# A fitted model's guesses (not first-principles results)

With ML-r²SCAN, we obtain for glassy SiYAlOxNy (Si:Y:Al = 65:25:10, O:N = 50:50) (remark: a learned potential made the glass) a static dielectric constant of 11.
Calculations on Lu2(CN2)3 (No. 191) with ML-r²SCAN yield a bulk modulus of 90 GPa.
Calculations on Ca3YHf4Al4 (No. 187) with ML-r²SCAN yield a resistivity at 300 K of 96 μΩ cm.
With ML-r2SCAN+rVV10, we obtain for Bi4Si3O12(100) with an In(001) overlayer (remark: this method failed a lab check) a work of separation of 0.7 J/m².
With ML-r2SCAN+rVV10, we obtain for glassy Sr0.5Si0.37Al0.13O1.435 (remark: a learned potential made the glass) a density of 3.7 g/cm³.
With ML-r2SCAN+rVV10, we obtain for the Co(10-10)–1L-Bi2Se3 interface a unrelaxed work of separation of 3.2 J/m².
With ML-r2SCAN+rVV10, we obtain for the Ni(111)–1L-PtTe2 interface a unrelaxed work of separation of 1.7 J/m².
Calculations on amorphous Nb42Sb15Se43 with ML-r2SCAN with HSE06's shift (remark: a learned potential made the glass; this method failed a lab check) yield a predicted Tauc gap of 1.8 eV.
With ML-r²SCAN, we obtain for the (001) surface of BaMgP3O2N5 (P21/c) (from the bulk band edges) an ionization potential of 5.3 eV.
Calculations on a film of Zr2InN(0001) on SiC(110) [F-43m] with ML-r2SCAN+rVV10 with HSE06 band edges (remark: this method failed a lab check) yield an electron barrier of 0.4 eV.
With ML-r2SCAN+rVV10, we obtain for Ia-3 Dy2O3(110) on P63/mmc InSe(0001) (remark: this method failed a lab check) a work of separation of 0.4 J/m².
With ML-HSE, we obtain for a missing silicon atom (v_Si) in Si3H4BN2Cl3 (No. 2) (remark: further charges may be stable) a transition level above valence band (0/-1) of 2.6 eV.
With ML-r2SCAN+rVV10, we obtain for Y2Zr3Si4 (No. 14) a predicted band gap of 0.0 eV.
Calculations on InSb(110) on top of Na3As(10-11) with ML-r2SCAN+rVV10 with HSE06 band edges yield a valence offset (film less substrate) of 0.3 eV.
With ML-r2SCAN with HSE06 band edges, we obtain for the Hf3Rh5/In2AsP(110) interface (remark: this method failed a lab check) an electron barrier of -0.1 eV.
Calculations on CaZn2P2(0001) with a TaSi2(0001) overlayer with ML-r2SCAN+rVV10 (remark: this method failed a lab check) yield a work of separation of 1.7 J/m².
With ML-r2SCAN+rVV10, we obtain for La5Si3P (P63/mcm) a predicted band gap of 0.0 eV.
With ML-r2SCAN with HSE06 band edges, we obtain for Se on Cs's site in Cs10Li6Cu4Se3S8 (P-1) (in the growth that favours it most) (remark: further charges may be stable) a formation energy with Fermi level in mid gap of 1.4 eV.
Calculations on MgAg2Zn (Fm-3m) with ML-r2SCAN+rVV10 yield a shear modulus of 30 GPa.
With ML-r2SCAN+U, we obtain for BeGe2B2O8 (C2/c) (remark: without LO-TO splitting) a top optical phonon of 1132 cm⁻¹.
Calculations on Ho2MgB4O10 (No. 2) with ML-r2SCAN+U yield a hole mass of 7 m_e.
With ML-r2SCAN+rVV10, we obtain for Bi2Te3(0001) with a Pt(100) overlayer (remark: this method failed a lab check) a work of separation of 2.0 J/m².
With ML-r2SCAN+rVV10, we obtain for Rb2LaScSe4 (No. 10) a mean electron mass of 0.8 electron masses.
Calculations on TiSO (No. 11) with ML-HSE06 with spin-orbit coupling yield a predicted band gap of 1.2 eV.
Calculations on LuTaO4(11-1) with a HfTe3(001) overlayer with ML-r2SCAN+rVV10 (remark: this method failed a lab check) yield a work of separation of 0.4 J/m².
Calculations on Mg3Mn2Ti5N10 (No. 2) with ML-r²SCAN yield a bulk modulus of 219 GPa.
With ML-r2SCAN with HSE06 band edges, we obtain for Ba vacancy in BaSi2Te2Sb2 (Pbcn) (in the growth that favours it most) (remark: further charges may be stable) a formation energy with Fermi level in mid gap of 1.0 eV.
Calculations on a (010) slab of Y3Fe (No. 63) with ML-LDA yield a work function of 3.1 eV.
With ML-HSE, we obtain for As on O's site in Mg2FeO3 (Cmc21) (remark: further charges may be stable) a transition level above valence band (+1/0) of 0.8 eV.
Calculations on Cs2AgVSe4 (No. 70) with ML-HSE yield an energy of formation of -1.0 eV per atom.
With ML-r2SCAN+rVV10, we obtain for glassy Zn0.82Ba0.18O (remark: a learned potential made the glass) a Young's modulus of 67 GPa.
Calculations on green phase BaEr2CuO5 with ML-r2SCAN+U yield a mean electron mass of 15 electron masses.